Q: What does ML-r2SCAN give for SrBiTi in P63/mmc?
A: The absorptive part ε2 of the interband dielectric function averaged from 800 to 2500 nm is 11.0.

Task: estimate the ML-r2SCAN result for LaAg8In3 in P3m1.
Answer: absorptive part ε2 of the interband dielectric function averaged from 800 to 2500 nm 72.2

Q: What does ML-r2SCAN give for BaLaAl2O6 in R-3?
A: The absorptive part ε2 of the interband dielectric function averaged from 800 to 2500 nm is 3.3.

Task: estimate the ML-r2SCAN result for Ir7In4Al2TiHf12 in P-62m.
Answer: absorptive part ε2 of the interband dielectric function averaged from 800 to 2500 nm 34.9

Q: What does ML-r2SCAN give for AlMg3 in I4/mmm?
A: The absorptive part ε2 of the interband dielectric function averaged from 800 to 2500 nm is 53.5.

Task: estimate the ML-r2SCAN result for Ni4Mn3Si4 in Immm.
Answer: absorptive part ε2 of the interband dielectric function averaged from 800 to 2500 nm 32.8

Task: estimate the ML-r2SCAN result for Sr8Ca12Si5Pd5Rh10 in P-3m1.
Answer: absorptive part ε2 of the interband dielectric function averaged from 800 to 2500 nm 26.6

Q: What does ML-r2SCAN give for Au2Mg9Sr in I4_1/amd?
A: The absorptive part ε2 of the interband dielectric function averaged from 800 to 2500 nm is 58.3.

Task: estimate the ML-r2SCAN result for Ga3PdRh2 in P4/mmm.
Answer: absorptive part ε2 of the interband dielectric function averaged from 800 to 2500 nm 26.8

Task: estimate the ML-r2SCAN result for Ba3Sr7Ge4 in C2/m.
Answer: absorptive part ε2 of the interband dielectric function averaged from 800 to 2500 nm 11.4

Task: estimate the ML-r2SCAN result for Fe3TiLaSbAs4 in Pm.
Answer: absorptive part ε2 of the interband dielectric function averaged from 800 to 2500 nm 30.3

Task: estimate the ML-r2SCAN result for Fe2Ni3Pd in Imm2.
Answer: absorptive part ε2 of the interband dielectric function averaged from 800 to 2500 nm 30.3

Task: estimate the ML-r2SCAN result for Cu6CaSr5 in Cmmm.
Answer: absorptive part ε2 of the interband dielectric function averaged from 800 to 2500 nm 8.7

Q: What does ML-r2SCAN give for Sn2RuCoLa6 in I4/mmm?
A: The absorptive part ε2 of the interband dielectric function averaged from 800 to 2500 nm is 25.6.

Q: What does ML-r2SCAN give for Ta2Ho in P6/mmm?
A: The absorptive part ε2 of the interband dielectric function averaged from 800 to 2500 nm is 39.0.

Task: estimate the ML-r2SCAN result for ZrRhIrGa in I-4m2.
Answer: absorptive part ε2 of the interband dielectric function averaged from 800 to 2500 nm 11.9

Q: What does ML-r2SCAN give for Ba2IrB10 in Pbam?
A: The absorptive part ε2 of the interband dielectric function averaged from 800 to 2500 nm is 8.6.

Q: What does ML-r2SCAN give for WY3Ge12 in P4/mmm?
A: The absorptive part ε2 of the interband dielectric function averaged from 800 to 2500 nm is 66.4.

Task: estimate the ML-r2SCAN result for Sc4PtGa in I422.
Answer: absorptive part ε2 of the interband dielectric function averaged from 800 to 2500 nm 43.8

Q: What does ML-r²SCAN+rVV10 give for InHgSb2 in I-42d?
A: The absorptive part ε2 of the interband dielectric function averaged from 800 to 2500 nm is 10.4.

Task: estimate the ML-r2SCAN result for Bi2Ni8Sb in Immm.
Answer: absorptive part ε2 of the interband dielectric function averaged from 800 to 2500 nm 47.1

Task: estimate the ML-r2SCAN result for RhTmCa2 in Immm.
Answer: absorptive part ε2 of the interband dielectric function averaged from 800 to 2500 nm 30.2

Q: What does ML-r2SCAN give for Tb8CSe3S3 in R-3m?
A: The absorptive part ε2 of the interband dielectric function averaged from 800 to 2500 nm is 24.9.

Task: estimate the ML-r2SCAN result for FeCu2Ca2 in P4/mbm.
Answer: absorptive part ε2 of the interband dielectric function averaged from 800 to 2500 nm 38.0

Q: What does ML-r2SCAN give for Au4InSr in Immm?
A: The absorptive part ε2 of the interband dielectric function averaged from 800 to 2500 nm is 39.5.

Task: estimate the ML-r2SCAN result for PdHo2Ge6 in Amm2.
Answer: absorptive part ε2 of the interband dielectric function averaged from 800 to 2500 nm 43.2

Task: estimate the ML-r2SCAN result for W2CoB2 in Immm.
Answer: absorptive part ε2 of the interband dielectric function averaged from 800 to 2500 nm 38.8

Q: What does ML-r2SCAN give for Pt6ZnSc in P4/mmm?
A: The absorptive part ε2 of the interband dielectric function averaged from 800 to 2500 nm is 33.8.

Task: estimate the ML-r2SCAN result for AlBaAu in I4mm.
Answer: absorptive part ε2 of the interband dielectric function averaged from 800 to 2500 nm 28.3

Q: What does ML-r2SCAN give for Pt4Mg4La3 in Immm?
A: The absorptive part ε2 of the interband dielectric function averaged from 800 to 2500 nm is 42.7.

Q: What does ML-r2SCAN give for GaAuPdMg in Pmmm?
A: The absorptive part ε2 of the interband dielectric function averaged from 800 to 2500 nm is 19.4.

Q: What does ML-r2SCAN give for Co4FeCe in F-43m?
A: The absorptive part ε2 of the interband dielectric function averaged from 800 to 2500 nm is 53.6.